Properties predicted by machine learning for possibly hypothetical materials

We ran ML-r²SCAN+rVV10 with HSE06 band edges on the Sr-terminated SrHfO3 (010)/Ca (111) interface and found that its n-type Schottky barrier height is 1.1 eV.
We ran ML-r²SCAN+rVV10 with HSE06 band edges on the Mg-terminated KMgF3 (001)/Al (111) interface and found that its n-type Schottky barrier height is 3.7 eV.